Learned estimates of DFT results for possibly hypothetical materials (not simulated directly).

With ML-r2SCAN, we obtain for CaCuZn2 [Pmmn] an imaginary permittivity ε″ at 633 nm of 12.0.
Calculations on Pd6Cu5Mg intermetallic [Cmmm] with ML-r2SCAN yield an imaginary permittivity ε″ at 633 nm of 18.8.
With ML-r2SCAN, we obtain for MnCu6Au intermetallic [P4/mmm] an imaginary permittivity ε″ at 633 nm of 14.7.
With ML-r²SCAN+rVV10, we obtain for MgIn3Bi4 [I4/mmm] an imaginary permittivity ε″ at 633 nm of 28.4.
Calculations on MnNi4Zn3 intermetallic [I4/mmm] with ML-r2SCAN yield an imaginary permittivity ε″ at 633 nm of 18.7.
Calculations on Nb5WMo6 intermetallic [Immm] with ML-r2SCAN yield an imaginary permittivity ε″ at 633 nm of 21.9.
Calculations on La2ZnAg7Au5 intermetallic [C2/m] with ML-r2SCAN yield an imaginary permittivity ε″ at 633 nm of 13.2.
With ML-r²SCAN+rVV10, we obtain for Nb3Bi3Se5S2 [I4/mmm] an imaginary permittivity ε″ at 633 nm of 12.6.
Calculations on Ca3NiPd3 [C2/m] with ML-r2SCAN yield an imaginary permittivity ε″ at 633 nm of 13.9.
With ML-r2SCAN, we obtain for IrZnSn [R-3c] an imaginary permittivity ε″ at 633 nm of 12.5.
Calculations on Dy4RhIn intermetallic [F-43m] with ML-r2SCAN yield an imaginary permittivity ε″ at 633 nm of 16.8.
With ML-r2SCAN, we obtain for Sc2Ni3Sn intermetallic [P63/mmc] an imaginary permittivity ε″ at 633 nm of 21.3.
Calculations on the barium rhodium germanide BaRh2Ge2 [I4/mmm] with ML-r2SCAN yield an imaginary permittivity ε″ at 633 nm of 15.0.
Calculations on Zr3Ta4NiAu2 intermetallic [P4/mcc] with ML-r2SCAN yield an imaginary permittivity ε″ at 633 nm of 23.3.
Calculations on Mo3Zn3N [Fd-3m] with ML-r2SCAN yield an imaginary permittivity ε″ at 633 nm of 28.7.
Calculations on H2PdGa10 [I4/mmm] with ML-r2SCAN yield an imaginary permittivity ε″ at 633 nm of 31.2.